Estimates for ideal, clean interfaces

{"formula": "cubic LaMg₂(111) on a cubic PrMg₂(111) substrate", "xc": "surrogate r2SCAN+rVV10", "work of separation [J m-2]": 1.9}
{"formula": "P-3m1 BaMg2Bi2(0001) on P63mc CdSe(0001)A", "xc": "surrogate r2SCAN+rVV10", "work of separation [J m-2]": 1.03}
{"formula": "cubic HfC(100) on a cubic CuS₂(100) substrate", "xc": "surrogate r2SCAN+rVV10", "work of separation [J m-2]": 1.22}
{"formula": "I4/mcm Mo5Ge3(110) on Pm-3m Rb3AuO(110)", "xc": "surrogate r2SCAN+rVV10", "remark": "this method failed a lab check: work of separation", "work of separation [J m-2]": 0.89}